Estimates, from a fitted model

For each compound: ML-estimated highest zone-centre phonon frequency [cm⁻¹]; ML-estimated linear thermal expansion coefficient [10⁻⁶ K⁻¹]
CuGa₂S₄: 380 9.4
Lu₁.₉₇Cr₀.₀₃O₃: 640 7.8
Rb₂Mn₃V₂H₂O₁₀: 1700 13.9
Ag2ReO3: 700 11.0
CsFAs3: 380 29.5
Fe₁.₉₁₂₄Sn₀.₀₈₇₆O₃: 670 9.5
Li2HgSiO4: 910 12.3
CeMg₁.₄₂Ni₀.₅₈H₇: 1900 17.4
YTlSe₂: 180 15.7
RbClC₂N₂: 2200 35.4
ErCoS₃: 360 12.1
Mg₂PdF₈: 650 15.0
Na₂O₆SeTi: 900 18.8
Sn₃AsO₅F: 810 15.5
KInC₂N₄: 2100 18.1
Ni₀.₁Fe₀.₉CO₃ (R3̄c, no. 167): 1400 11.4